Calculated results with some random noise added

## monoclinic HfO2, nearest-neighbour configuration of a vacancy on the O sublattice and one Sn atom in place of a host Hf atom
approximate HSE06 results
binding energy associated with Sn_Hf(0) + v_O(+2) → Sn_Hf–v_O(+2): 0.72 eV